Surrogate-model predictions for possibly hypothetical materials (not first-principles results).

We ran ML-r2SCAN on the Mo-Co compound Mo8Co (space group I4/mmm, no. 139) and found that its fractional change in magnetic moment per fractional change in volume is 2.16. When the rhodium zinc silicide Rh2Zn6Si3 (space group P-62m, no. 189) is calculated with ML-r2SCAN, the elastic constant C11 is 230 GPa. When the Ti-Mn-V-Pd compound Ti4Mn9VPd50 (space group P3m1, no. 156) is calculated with ML-r2SCAN, the reflectivity for light of wavelength 633 nm is 62.6 %. We ran ML-r2SCAN on the Cu-Ag-Al compound CuAg4Al (space group Pmmm, no. 47) and found that its ρλ product along the best axis is 9.0 ×10⁻¹⁶ Ω m².